{"formula": "a-InGeTe₂", "xc": "ML-r2SCAN with HSE06's shift", "remark": "a learned potential made the glass; this method failed a lab check", "predicted Tauc gap [eV]": 0.44}
{"formula": "TaNb₂B₄", "sg": "Immm", "case": "(011) surface", "xc": "ML-r²SCAN", "E_vac − E_F [eV]": 3.97}
{"formula": "Cu₄ZnSi", "sg": "Cmcm", "xc": "ML-PBEsol", "formation enthalpy [eV atom⁻¹]": -0.07}
{"formula": "amorphous Ti86Si8W6 oxide", "xc": "ML-r²SCAN", "remark": "a learned potential made the glass", "static dielectric constant ε_0": 25.5}
{"formula": "InMo₃Se₃", "sg": "Cmmm", "case": "(130) surface", "xc": "ML-r²SCAN", "E_vac − E_F [eV]": 4.35}
{"formula": "Tl2Zn3S4", "sg": "P63mc", "xc": "ML-r2SCAN+rVV10", "orientation-averaged linear expansion coefficient α(300 K) [10⁻⁶/K]": 13.2}
{"formula": "Mn8Co2C", "sg": "Pmmm", "xc": "ML-r2SCAN, quasi-harmonic to first order", "average linear CTE at 300 K (r2SCAN) [10⁻⁶/K]": 12.2}
{"formula": "HgZnSe₂", "sg": "I4̄2d", "case": "iron substitutional on zinc (FeZn)", "xc": "ML-DD-RSH-CAM", "remark": "further charges may be stable", "(+1/0) charge transition level above the VBM [eV]": 0.72}